Surrogate-model predictions for real and hypothetical materials (not calculations)

When the (101) surface plane of BaLi2SnSe4 (barium lithium tin selenide) (I222) is calculated with ML-r²SCAN+rVV10, the VBM depth below vacuum is 4.8 eV.
We ran ML-r2SCAN meta-GGA on an amorphous SiO2/HfO2 gate stack with 75% Nb–25% Gd oxide dipole layer (remark: a learned potential made the glass; this method failed a lab check; the HfO2 is largely crystalline) and found that its ΔVth is -0.19 V.
We ran ML-r²SCAN+rVV10 with HSE06 band edges on Pm-3m MgAu(111) on Pmn21 Ag3PSe4(110) (remark: this method failed a lab check) and found that its Schottky barrier to the conduction band is 0.4 eV.
When Ca2Mg2GeSi (P4mm) is calculated with ML-r2SCAN meta-GGA, the static dielectric constant ε0 is 27.
When CdPtS2O7F4 (R-3) is calculated with ML-G0W0 with spin-orbit coupling, the estimated Eg is 5.6 eV.
When Gd2TaCuO6 (gadolinium tantalum copper oxide) (R3m) (for T = 300 K) is calculated with ML-r2SCAN meta-GGA, the isotopically pure lattice thermal conductivity is 3.2 W/m·K.
When the (110) surface plane of intermetallic CaTi2 (I4/mmm) is calculated with ML-r2SCAN meta-GGA, the work function φ is 3.2 eV.
We ran ML-r2SCAN meta-GGA on Hf2Rh3P3 (Pnma) and found that its plasma frequency is 2.2 eV.